Machine-learning estimates, not calculations

When CsCl-type NdCd (111) on top of monoclinic MoO2 (010) is calculated with surrogate r2SCAN+rVV10, the W_sep is 3.26 J m⁻².

We ran surrogate r2SCAN+rVV10 on monoclinic TaSe3 (001) on top of tetragonal Bi2O2Te (103) (remark: this method failed a lab check: work of separation) and found that its W_sep is 0.45 J m⁻².